# Machine-learning estimates for known or invented materials

Crystal; Space group; System; Functional; Remark; Result
amorphous Te₀.₃₇Si₀.₃₆Hf₀.₂₇; -; -; ML-r²SCAN; a learned potential made the glass; zero-frequency dielectric constant 17.4
K₃RbTi₈As₃P₉; P1̄; temperature: 300; ML-r²SCAN; -; lattice contribution to the thermal conductivity at 300 K (directional average, single isotope per element, r2SCAN + BTE) 2.45 W/(m K)
BiMgF₅; Immm; -; ML-r²SCAN; -; conduction-band effective mass 0.85 m_e
Rb₃MnO₄; C2; (1 0 1̄)-oriented surface; ML-r2SCAN+U; -; E_surf 0.30 J/m^2
SrCd₃TeO₆; P1̄; -; ML-r²SCAN; -; shear elastic modulus 35.0 GPa
TaNb₂Al₂; P4/mbm; -; ML-r²SCAN; -; estimated E_gap 0.00 eV
Ga8CrV7O24; P-3m1; (10-11) surface; ML-r2SCAN+U; -; ionization potential (IP) 4.96 eV
TiFe/N-terminated diamond(110) Schottky contact; -; -; ML-r2SCAN with HSE06 band edges; this method failed a lab check; Ec − EF at the interface 2.66 eV
Sb(CH3)(P3)2; P-1; -; ML-r2SCAN+rVV10; -; conduction-band effective mass 0.94 m_e
LuFeBC; Pm; (1 3 1̄)-oriented surface; ML-PBEsol; -; electron work function 3.65 eV
amorphous Al50Ta40P7La3 oxynitride with 24% N; -; -; ML-r2SCAN+rVV10; a learned potential made the glass; formation energy -2.63 eV/atom
LaCuTeSe; P3m1; (011̄1)-oriented surface; ML-r2SCAN+rVV10; -; E_surf 0.51 J/m^2
amorphous As35Sb6S59; -; -; ML-HSE06; a learned potential made the glass; estimated Eg excluding tail states 2.57 eV
KLiGa₂S₂Cl₄; P3₁; (101̄0)-oriented surface; ML-r²SCAN; -; E_surf 0.22 J/m^2
AgLa2LuSn2O8F2; P21; -; ML-PBE0; -; formation energy -2.68 eV/atom
ZnB₂Se₄; I4̄; B vacancy (V_B); ML-HSE06; further charges may be stable; charge-state transition level (-/0) referenced to the VBM 0.78 eV